These calculated values have been blurred a little, so none is exact.

Modelling a pair made of aluminum replacing hafnium and silicon replacing hafnium in ferroelectric orthorhombic HfO2 (remark: the host may rearrange around Al_Hf–Si_Hf(+1)) with approximate HSE, one finds that the (0/+1) defect level below the bottom of the conduction band is 5.7 eV.
The approximate HSE value of the (−2/−1) defect level below the bottom of the conduction band for a pair made of aluminum replacing tin and gallium replacing tin in rutile O2Sn (P42/mnm) is 1.52 eV.
The approximate HSE number for the (−2/−1) defect level below the bottom of the conduction band of lithium replacing aluminum in AlN is about 3.85 eV.
Within approximate HSE, the (−1/0) defect level below the bottom of the conduction band for a pair made of lithium replacing magnesium and lithium replacing magnesium in MgO comes to 5.7 eV.
The predicted (0/+1) defect level below the bottom of the conduction band for a pair made of boron replacing silicon and carbon replacing silicon in quartz (O2Si) (P3221) (remark: the host may rearrange around B_Si–C_Si(+1)), using approximate HSE, is about 6.59 eV.
The approximate HSE (+1/+2) defect level below the bottom of the conduction band for a pair made of calcium replacing yttrium and an yttrium vacancy in bixbyite O3Y2 (remark: Ca_Y–v_Y(+2) can rearrange into a lower defect; the host may rearrange around Ca_Y–v_Y(+2); the host may rearrange around Ca_Y–v_Y(+1)) is 5.89 eV.
